Within ML-r²SCAN+rVV10, Ba8Sc2Te7Se3O [P-4] (at 300 K) is found to have a lattice thermal diffusivity of 0.8 mm²/s.